Estimates, from a fitted model

Columns: ML-estimated atomic volume Ω [Å³]; ML-estimated thermal conductivity [W/m·K]; ML-estimated melting point [K]; ML-estimated highest Raman-active frequency [cm^-1]
Pd2O1.7Te0.3I3: 27, 1.27, 748, 650
Ba3Ho2Cl1.8Br0.2O5: 20, 1.63, 1921, 591
Cd2Nb2As3 [C2/m]: 19.8, 4.42, 1385, 303
Ga3CsNa8Sb6: 30, 0.95, 877, 243
Na2P4S5 [R-3m]: 23, 1.76, 684, 550
CuSeBr: 24, 1.29, 679, 241
NbH5Na5BrNO4 [P-1]: 13.7, 1.49, 837, 2442
Ti3Sr5O12F: 13.3, 2.01, 1973, 776
BaAg2P2O7: 14.2, 1.01, 1156, 1125
CuBa4Cs2O32: 17.1, 0.97, 660, 1294
FeK2F4: 15.9, 1.84, 1066, 454
NiPdF6: 11.8, 3.88, 918, 586
WMgYbNaO6: 11.4, 3.15, 1886, 854
RuGaF6: 12.1, 3.30, 953, 657
ZrSeO4: 14.6, 2.97, 1388, 914
Ca9H9O21Y5: 12.4, 4.90, 1579, 2416
AlGdSb2 [C222_1]: 26, 11.9, 1357, 264
InLiK2Ge2Se7: 28, 0.68, 885, 383
Ce4RbSbS9: 26, 0.83, 1578, 357
Na2Li6PtC4B4O3: 11.7, 3.88, 1228, 1818
Sc2Rb3P3O12: 14.2, 2.40, 1620, 1108
Li2Te2O7: 10.8, 5.3, 1183, 821
Cu6Cd5: 15.5, 123, 923, 199
Pb2Cu10Se4N7O16: 14.0, 0.97, 791, 1100